Estimates, from a fitted model

For each compound: ML-estimated average atomic volume [Å³ per atom]; ML-estimated Debye θ [K]; ML-estimated isotropic shear modulus [gigapascals]
Cr₀.₉Ti₀.₁ 12.42 570 105
PrSi₄Ru₄ 15.52 420 94
Li₂HgGeSe₄ 24.2 200 14.8
CePt₀.₁Co₀.₉Ge₃ 18.42 310 54
NbCoPO 11.79 480 103
Ca2H2Cd3I6Cl2 29.8 140 9.0
Yb4Si2Se3O7 14.52 330 51
Mo₀.₉₅Bi₀.₀₅F₆ 14.52 210 8.6
CaPt(PO4)2 12.11 420 45.3
CaSn(RhO₃)₂ 11.16 460 78
Cmc2₁ SrV₂O₄ 11.89 500 74
Cs₂BeF₄ 19.83 190 10.0
Co₃P₄H₂₀C₄N₂S₁₂ 13.69 260 8.6
K2NbLiS4 26.5 210 8.5
TeClI 34.9 130 7.7
Ag₂LiMn(CN)₆ 16.94 210 9.1